Surrogate-model predictions

{"formula": "monoclinic zirconium oxide", "case": "C substitutional on O next to an In substitutional on Zr", "xc": "ML-hybrid DFT (HSE06)", "remark": "shallow levels aren't counted", "(+3/+2) charge transition level below the CBM [eV]": 2.23}
{"formula": "3C-SiC", "sg": "F-43m", "case": "Bi on Si's site next to Sb on C's site", "xc": "surrogate hybrid DFT (HSE06)", "pairing energy for Bi_Si⁺¹ + Sb_C⁺¹ ⇌ (Bi_Si-Sb_C)⁺² (positive if bound) [eV]": -0.89}
{"formula": "ferroelectric orthorhombic hafnium dioxide", "case": "Mg substitutional on Hf next to an interstitial Ni atom", "xc": "ML-predicted hybrid DFT (HSE06)", "remark": "shallow levels aren't counted", "(−2/−4) charge transition level above the VBM [eV]": 5.76}
{"formula": "alpha-aluminium oxide", "sg": "R3̄c, no. 167", "case": "Ca substitutional on Al next to a Ta substitutional on Al", "xc": "ML-hybrid DFT (HSE06)", "remark": "shallow levels aren't counted", "(+3/+2) charge transition level above the VBM [eV]": 0.03}